Values estimated by a neural network for real and hypothetical materials

ML-r²SCAN+U run on rhombohedral SrY2O4(01-15) slab [R-3m] finished: ionization energy = 4.89 eV
ML-r²SCAN run on melilite-type Tm2Be2GeO7(100) slab (remark: 4f levels left out) finished: ionization energy = 6.34 eV
ML-r²SCAN+rVV10 run on LuSe2 [P21/c], (100) surface finished: ionization energy = 5.65 eV
ML-r²SCAN run on orthorhombic RbReO4(010) slab [Pbcn] finished: ionization energy = 7.78 eV
ML-r²SCAN run on cubic CdGa6SiAs8(331) slab [F-43m] finished: ionization energy = 5.08 eV
ML-r²SCAN run on trigonal C2H9AgN2O2(0001) slab [P-3] finished: ionization energy = 4.66 eV
ML-r²SCAN run on hexagonal Rb2Ni4O9(0001) slab [P6_3/m] finished: ionization energy = 2.97 eV
ML-r²SCAN run on Al3NbO6 [Cmcm], (001) surface finished: ionization energy = 4.83 eV